Estimates, from a fitted model

Columns: ML-estimated band gap E_g [eV]; ML-estimated incompressibility [gigapascals]; ML-estimated formation enthalpy [eV/at.]; ML-estimated Debye temperature θ_D [kelvin]; ML-estimated static permittivity
Na2Cd2S3, 2.7, 35.9, -1.0, 244, 10.7
Co3SnO4, 1.6, 122, -1.3, 383, 15.5
Hg5GaIn0.9Al0.1Te8, 0.64, 34.4, -0.26, 140, 17.6
CdGeLi2Se4, 2.2, 40.8, -0.9, 227, 8.8
EuGa6TeS9, 2.7, 42.8, -1.1, 263, 9.9
Na2AgP, 1.2, 31.9, -0.38, 259, 15.4
Dy2ZnS4, 2.8, 71, -2.0, 275, 11.7
RbGeAuS3, 2.5, 17.8, -0.67, 155, 9.2